Estimates for ideal, clean interfaces

When an Ag(111) [Fm3̄m]/CaS(100) [Fm3̄m] stack is calculated with ML-r²SCAN+rVV10 (remark: this method failed a lab check: work of separation), the work of separation is 0.72 J/m².
We ran ML-r²SCAN+rVV10 on a Fe₄N(100) [Pm3̄m]/Ta₂C(0001) [P3̄m1] stack and found that its work of separation is 5.44 J/m².
We ran ML-r²SCAN+rVV10 on a DyH₂(110) [Fm3̄m]/Zr₂Ni(110) [I4/mcm] stack and found that its work of separation is 2.2 J/m².
When a Cs(111) [Im3̄m]/YNi₂(111) [Fd3̄m] stack is calculated with ML-r²SCAN+rVV10, the work of separation is 0.79 J/m².
We ran ML-r²SCAN+rVV10 on a MgPd(100) [Pm3̄m]/ZnCl₂(110) [Pna2₁] stack (remark: this method failed a lab check: work of separation) and found that its work of separation is 1.03 J/m².
When I4/mmm Mn3Ga(001) on Fm-3m Al(110) is calculated with ML-r²SCAN+rVV10, the work of separation is 3.27 J/m².
When I4/mmm TiAl3(101) on C2/m NbSb2(20-1) is calculated with ML-r²SCAN+rVV10, the work of separation is 2.44 J/m².
When a GaN(110) [F4̄3m]/Te₂O₅(100) [P2₁] stack is calculated with ML-r²SCAN+rVV10, the work of separation is 1.75 J/m².